Predictions of a model fitted to DFT for materials that may not exist (not simulated directly)

compound & space group & case & functional & remark & result \\
\hline
Zr$_{83}$Ta$_{9}$Y$_{8}$ metallic glass (at.%) & - & - & ML-r2SCAN & a learned potential made the glass & per-atom formation energy 0.17 eV per atom \\
interface between Y$_{0.7}$Ta$_{0.3}$O$_{1.8}$ and 1L-WSe$_{2}$ & - & - & ML-r2SCAN with hybrid band edges & a learned potential made the glass; this method failed a lab check & conduction band offset E$_{c}$(Y$_{0.7}$Ta$_{0.3}$O$_{1.8}$) − E$_{c}$(WSe$_{2}$) 2.13 eV \\
hexagonal Tb$_{5}$Si$_{3}$C & P6$_{3}$/mcm & - & ML-r2SCAN & 4f levels left out & estimated bandgap 0.00 eV \\
crystalline Hf$_{3}$TaC$_{4}$ gate electrode on SiO$_{2}$ & - & - & ML-r2SCAN & a learned potential made the glass & unrelaxed W$_{sep}$ 1.03 J/m² \\
monoclinic Rb$_{3}$PdPbF$_{9}$ & Pc & - & ML-r2SCAN & - & K$_{0}$ 30.3 GPa \\
CoAl(110) on NbB(010) (CrB structure) & - & - & ML-r2SCAN+rVV10 & this method failed a lab check & work of interfacial separation per unit area 4.16 J/m² \\
Au(110) (Fm$\bar{3}$m)/Mg$_{3}$Sb$_{2}$(10$\bar{1}$1) (P$\bar{3}$m1) & - & - & ML-r2SCAN+rVV10 with HSE06 band edges & this method failed a lab check & E$_{c}$ − E$_{F}$ at the interface 0.29 eV \\
ZrCu & P4/nmm & - & ML-r2SCAN & without LO-TO splitting & highest optical phonon frequency at Γ 220 cm⁻¹ \\
MoFe7 & P-6m2 & Fe migration by the vacancy mechanism, path: the easiest & ML-r2SCAN on a learned potential's paths & - & barrier height for migration 0.72 eV \\
film of Pd(111) on BaSO$_{4}$(001) & - & - & ML-r2SCAN+rVV10 with HSE06 band edges & - & E$_{c}$ − E$_{F}$ at the interface 4.71 eV \\
AgMn2BiSe4 & I-42m & Mn on Bi's site & ML-r2SCAN with HSE06 band edges & further charges may be stable & E(-/0) - E$_{VBM}$ 0.60 eV \\
(110) orthorhombic Ta$_{5}$Te$_{3}$Mo$_{2}$S$_{12}$ surface & Fmm2 & - & ML-r2SCAN & - & meta-GGA (r2SCAN) adsorption energy for *H -0.67 eV \\